Estimated by a model fitted to DFT

crystal & method & remark & result \\
\hline
P63/mmc AuSn(0001) on Fm-3m CeO2(111) & surrogate r2SCAN+rVV10 & this method failed a lab check: work of separation & ideal work of separation (W$_{sep}$) 0.9 J m-2 \\
I4$_{1}$/amd Sn (110)/I4/mmm Gd$_{2}$BiO$_{2}$ (101) interface & surrogate r2SCAN+rVV10 & - & ideal work of separation (W$_{sep}$) 0.8 J m-2 \\
I4/mcm Ni2B(110) on Im-3m Fe(100) & surrogate r2SCAN+rVV10 & - & ideal work of separation (W$_{sep}$) 3.9 J m-2 \\
Pd (001)/C-terminated Ti$_{3}$AlC (001) stack & surrogate r2SCAN+rVV10 & this method has passed no lab check, and failed one on pairs that react & separation work 4.1 J m-2 \\